Rough figures, taken from calculations and perturbed at random

According to approximate HSE06 hybrid DFT, oxygen hopping between interstitial positions in diamond-cubic silicon (neutral) (remark: At the highest saddle the closed shell isn't the lowest electronic state) has a migration barrier in all three dimensions of 3.44 eV.
According to approximate r2SCAN meta-GGA, tin hopping between interstitial positions in fluorite-type calcium fluoride (+2 charge state) (remark: r2SCAN's barrier changed by -0.37 eV from the smaller supercell to the larger, so it may not be converged in the cell's size) has a migration barrier in all three dimensions of 2.56 eV.
According to approximate r2SCAN meta-GGA, tungsten hopping between interstitial positions in diamond-cubic germanium (neutral) (remark: At the highest saddle the closed shell isn't the lowest electronic state; If the spin changes on the way, to 2 unpaired electrons, the barrier in r2SCAN in the smaller cell could be as low as 0.76 eV; If the spin changes on the way, to 4 unpaired electrons, the barrier in r2SCAN in the smaller cell could be as low as 0.84 eV) has a migration barrier in all three dimensions of 1.23 eV.
At the approximate HSE06 hybrid DFT level, Ru migration by the interstitial mechanism in BN in P63/mmc (hexagonal, charge +2) shows a migration barrier in the (0 0 1) plane of 2.64 eV.
At the approximate r2SCAN meta-GGA level, phosphorus hopping between interstitial positions in bixbyite scandia (+5 charge state) (remark: r2SCAN's barrier changed by -0.66 eV from the smaller supercell to the larger, so it may not be converged in the cell's size) shows a migration barrier in all three dimensions of 1.94 eV.
At the approximate r2SCAN meta-GGA level, Pt migration by the interstitial mechanism in LiTaO3 in R3c (rhombohedral, charge +2) shows a migration barrier in all three dimensions of 1.61 eV.
According to approximate r2SCAN meta-GGA, nitrogen hopping between interstitial positions in wurtzite beryllia (-1 charge state) has a migration barrier in all three dimensions of 1.52 eV.
At the approximate r2SCAN meta-GGA level, Sn migration by the vacancy mechanism in Nb in Im-3m (bcc, on Nb's site, paired with a vacancy of Nb) shows a migration barrier in all three dimensions of 0.49 eV.
According to approximate HSE06 hybrid DFT, vacancy-assisted diffusion of substitutional silicon on germanium sites in rutile germania (-4 charge state) has a migration barrier along [0 0 1] of 3.47 eV.
According to approximate r2SCAN meta-GGA, hydrogen hopping between interstitial positions in zinc-blende ZnSe (-1 charge state) has a migration barrier in all three dimensions of 1.03 eV.
According to approximate r2SCAN meta-GGA, oxygen hopping between interstitial positions in 4H-silicon carbide (neutral) has a migration barrier in the (0 0 1) plane of 2.93 eV.
At the approximate r2SCAN meta-GGA level, vacancy-assisted diffusion of substitutional tellurium on arsenic sites in zinc-blende gallium(III) arsenide (+2 charge state) (remark: The guest and the vacancy have formal charges of one sign, so they may repel, and be kept together only by the definition; The lowest form's or the saddle's largest moves, in the smaller cell and then in HSE06, add up to over 0.8 Å, so HSE06's value is less sure) shows a migration barrier in all three dimensions of 3.09 eV.